Machine-learning estimates, not calculations

* hexagonal Dy (10$\bar{1}$0)/tetragonal Pt$_2$Si (112) interface: ML-estimated r2SCAN+rVV10 work of separation 3.95 J/m²
* cubic Li$_2$S (110)/cubic SrTiO$_3$ (110) interface: ML-estimated r2SCAN+rVV10 work of separation 1.27 J/m²
* P4132 Mo3Al2C(100) on I-42m Zr3GeO8(001): ML-estimated r2SCAN+rVV10 (remark: this method failed a lab check: work of separation) work of separation 2.04 J/m²
* monoclinic MoO$_2$ (100)/tetragonal XeF$_2$ (101) interface: ML-estimated r2SCAN+rVV10 (remark: this method failed a lab check: work of separation) work of separation 2.87 J/m²
* Co (0001) in contact with KMgF$_3$ (110): ML-estimated r2SCAN+rVV10 (remark: this method failed a lab check: a work of adhesion's change between two substrates) work of separation 0.52 J/m²
* cubic ScPt$_3$ (111)/hexagonal TaB$_2$ (0001) interface: ML-estimated r2SCAN+rVV10 work of separation 4.87 J/m²
* R-3m Bi3Se4(0001) on I4/mmm OsAl2(001): ML-estimated r2SCAN+rVV10 (remark: this method failed a lab check: work of separation) work of separation 1.53 J/m²
* Pd (111) in contact with Si-terminated V$_3$Si (111): ML-estimated r2SCAN+rVV10 (remark: this method has passed no lab check, and failed one on pairs that react) work of separation 4.49 J/m²
* Zr(0001) on ZrN(110) (rock salt structure): ML-estimated r2SCAN+rVV10 (remark: this method has passed no lab check, and failed one on pairs that react) work of separation 3.93 J/m²
* cubic HoTl (110)/α-Ga (001) interface: ML-estimated r2SCAN+rVV10 work of separation 1.9 J/m²
* body-centered cubic V (100)/cubic ScNiBi (110) interface: ML-estimated r2SCAN+rVV10 (remark: this method failed a lab check: work of separation) work of separation 2.57 J/m²
* cubic ScAl$_3$ (110)/hexagonal Hf$_5$Ge$_3$ (10$\bar{1}$0) interface: ML-estimated r2SCAN+rVV10 work of separation 3.15 J/m²
* orthorhombic Ag$_3$Sn (001)/tetragonal Sn (100) interface: ML-estimated r2SCAN+rVV10 work of separation 1.12 J/m²
* Pt$_3$Sn (111) in contact with Ta-terminated Ta$_2$B (001): ML-estimated r2SCAN+rVV10 (remark: this method has passed no lab check, and failed one on pairs that react) work of separation 4.79 J/m²
* cubic YIr$_2$ (110)/cubic antiperovskite K$_3$OI (110) interface: ML-estimated r2SCAN+rVV10 (remark: this method failed a lab check: work of separation) work of separation 1.4 J/m²
* hexagonal TiB$_2$ (10$\bar{1}$2)/monoclinic HfO$_2$ (11$\bar{1}$) interface: ML-estimated r2SCAN+rVV10 (remark: this method failed a lab check: work of separation) work of separation 1.89 J/m²